Machine-learning estimates, not calculations

According to ML-estimated r2SCAN+rVV10, the face-centered cubic Pt(110)/tetragonal K2PdCl4(100) interface (remark: this method failed a lab check: work of separation) has a W_sep of 0.87 J/m².